To the reader: each result here is what a machine-learned model estimates the named functional would give, not a calculation or measurement. Some random noise has been added.

Within ML-r2SCAN+rVV10, the relaxed work of separation for the Ru(0001)-on-Pd-terminated delafossite-structured PdCoO₂(0001) interface carrying 4.2 atoms/nm² of carbon (remark: this method has passed no lab check, and failed one on pairs that react) comes to about 5.0 J/m².
Going by ML-r2SCAN meta-GGA, the solute segregation energy (energy with the dopant at its preferred interface site less that with it in the semiconductor) for a single copper interstitial at an interface site in the a-Ho₂Si₂O₇/Si(001) stack (remark: an idealized interface; a learned potential made the glass) should be -1.01 eV.
Method: ML-HSE06 hybrid DFT; property: binding energy (positive if they attract) (between neutral defects); structure: Sn on Si's site next to interstitial Ti in diamond cubic Si (Fd-3m); value: 0.23 eV.
The predicted relaxed adhesion energy (work per area to split the interface, minimized over which surface keeps the impurity) for N-terminated ε-Fe2N-structured Ta₂N(1̄21̄1) covered first with 3.9 atoms of sulfur per square nanometre and then with Ni(111) (remark: this method has passed no lab check, and failed one on pairs that react), using ML-r2SCAN+rVV10, is 1.9 J/m².
For the defect-pair binding energy of one hafnium atom adsorbed on the sheet as a nearest neighbour of zirconium occupying one W site in WS₂ monolayer (remark: all defects neutral), ML-HSE06 hybrid DFT yields 1.5 eV.
The ML-HSE06 hybrid DFT E_bind (neutral defects, positive means attraction) for a N–Br defect pair (NO–BrO) in α-quartz GeO2 (P3121) is 3.7 eV.
Result for a single BeV defect in germanium (Ge) with hydrogen at an interstitial site attached, ML-HSE06 hybrid DFT level, interstitial trapping energy (energy before capture minus energy after, neutral charge states throughout): 2.5 eV.
At the ML-HSE06 hybrid DFT level, the pair binding energy for neutral defects (positive if bound) for the Ba_{Ga}–Cl_{N} center in GaN is 3.12 eV.
With exchange and correlation described by ML-HSE06 hybrid DFT, the binding energy of the complex (neutral pair from neutral constituents, > 0 is attractive) for the Nb_i-Te_O associate in tetragonal GeO2 is -0.40 eV.
Modelling vanadium at an interstitial site at the a-ErLaO₃/Si(001) interface (remark: an idealized interface; a learned potential made the glass) with ML-r2SCAN meta-GGA, one finds that the segregation energy per dopant atom is about -5.47 eV.
For the work of separation after relaxation for Mo(110) bonded to HfO₂(001) (tetragonal zirconia type) with 0.78 ML of zirconium in between (remark: not checked against measurements), the ML-r2SCAN meta-GGA value is 1.8 J/m².
ML-HSE06 hybrid DFT puts the pairing energy (neutral pair from neutral constituents, positive means attraction) for the Cl–As complex (Cl_i–As_Si) in elemental silicon-I at 0.76 eV.
